Estimates for ideal, clean interfaces

formula, method, remark, work of separation [J/m²]
NbSi2(0001) (P6_222) on an Ag2BaGeS4(110) (I-42m) substrate, surrogate r2SCAN+rVV10, this method failed a lab check: work of separation, 1.35
RuAl(110) on top of orthorhombic perovskite-structured YAlO3(010), surrogate r2SCAN+rVV10, this method failed a lab check: a work of adhesion's change between two substrates, 2.36